The ML-estimated dielectric constant associated with As1 Li3 Mn2 O6 is 9.7.

Take the ML-estimated static dielectric constant of Sr3CdO4 (Fm-3m) to be 12.